formula, theory, remark, work of separation [J/m²]
bilayer CrI3, ML-r²SCAN+rVV10, this method failed a lab check, 0.21
Nb2PtS6 in bilayer form, ML-r²SCAN+rVV10, this method failed a lab check, 0.35